Please note that all values here are machine-learned estimates of the indicated method's results, not actual calculations or measurements. Some random noise has been added.

For reference, the estimated r2SCAN relaxed work of separation for Tl(0001) on ZrO2(-111) (baddeleyite structure) with S at a coverage of 1.50 ML trapped beneath the film (remark: not checked against measurements) is 0.1 J/m².
If you need the relaxed separation work for In(101) on N-terminated Ta2N(-12-11) (ε-Fe2N type) with 2.9 atoms/nm² of H where the two meet (remark: this method has passed no lab check, and failed one on pairs that react), estimated r2SCAN+rVV10 gives about 1.4 J/m².
Note that the estimated r2SCAN relaxed work of separation (cost per unit area of detaching the film, with the impurity on the more favourable face) for S-terminated Ti2SC(0001) (211 MAX type) covered first with 1.00 ML of Ti and then with W(110) (remark: not checked against measurements) is about 3.41 J/m².
For a system consisting of an overlayer of Bi(0001) on ZrO2(101) (tetragonal zirconia structure) with 8.1 atoms of Mn per square nanometre at the buried interface (remark: not checked against measurements), the estimated r2SCAN relaxed work of separation (cost per unit area of detaching the film, with the impurity on the more favourable face) is 0.6 J/m².
The short answer is that the estimated r2SCAN separation energy per unit area (after relaxation, impurity kept on the side that minimizes the energy) for a film of Mo(110) on TaN(001) (rock salt structure) with B at 2/3 monolayer coverage at the interface (remark: not checked against measurements) is about 3.59 J/m².
Note on the Au(111)/AlF3(11-20) (rhombohedral trifluoride type) interface after the addition of 4.3e14 atoms/cm² of H (remark: not checked against measurements): interfacial work of separation with estimated r2SCAN is about 0.2 J/m².
System: the Au(111)/Ni2Si(210) (Co2Si type) junction incorporating a sheet density of 7.3e14 Mn atoms per cm² (remark: this method has passed no lab check, and failed one on pairs that react); functional: estimated r2SCAN+rVV10; interfacial work of separation (both surfaces relaxed, impurity retained by the one that binds it more strongly): 3.2 J/m².
With the estimated r2SCAN functional, the film-substrate work of separation (including relaxation, with the impurity remaining on the surface where it is more stable) for the Cd(0001)-on-Al-terminated AlB2(0001) (aluminium diboride type) interface carrying Cl at 3.7 atoms per nm² (remark: not checked against measurements) works out to 0.3 J/m².
Modelling a film of NiAl(110) on NiSi(111) (MnP type) with 9.7 atoms of N per square nanometre at the interface (remark: not checked against measurements) with estimated r2SCAN, one finds that the relaxed work of separation (cost per unit area of detaching the film, with the impurity on the more favourable face) is 2.0 J/m².
Note that the estimated r2SCAN relaxed work of separation (impurity left on the energetically preferred surface) for the Bi(0001)/Ti2N(111) (anti-rutile type) interface with H at 0.38 monolayer coverage (remark: not checked against measurements) is 0.53 J/m².
For an overlayer of Au(001) on ReB2(10-10) (rhenium diboride type) with 12.3 atoms of C per square nanometre at the buried interface (remark: not checked against measurements), the estimated r2SCAN relaxed work of adhesion is 0.91 J/m².
Using estimated r2SCAN+rVV10, we find that the relaxed adhesion energy (work per area to split the interface, minimized over which surface keeps the impurity) for W(110) on Ti5Si3(10-10) (Mn5Si3 type) with 12.5 atoms of Cl per square nanometre trapped beneath the film (remark: this method has passed no lab check, and failed one on pairs that react) is about 2.43 J/m².
Our estimated r2SCAN estimate of the impurity-modified work of separation for a layer of Rh(001) on a substrate of SnO2(110) (rutile type) with 2.3 Cr atoms per square nanometre sandwiched between them (remark: not checked against measurements) is 1.7 J/m².
Based on estimated r2SCAN, the film-substrate work of separation (including relaxation, with the impurity remaining on the surface where it is more stable) for Sb(0001) on RuB2(110) (ruthenium diboride type) with 5.3e14 B atoms per square centimetre where the two meet (remark: not checked against measurements) is estimated at about 0.6 J/m².
In estimated r2SCAN+rVV10, the separation energy per unit area (after relaxation, impurity kept on the side that minimizes the energy) associated with Ca(111)/ScB2(10-11) (aluminium diboride type) with P at a coverage of 1.78 ML between film and substrate (remark: this method has passed no lab check, and failed one on pairs that react) is 1.4 J/m².
[estimated r2SCAN] The impurity-modified work of separation for B-terminated ZrB2(0001) (aluminium diboride type) covered first with C impurities at 1.2e15 cm⁻² and then with Sn(100) (remark: not checked against measurements) is 0.60 J/m².
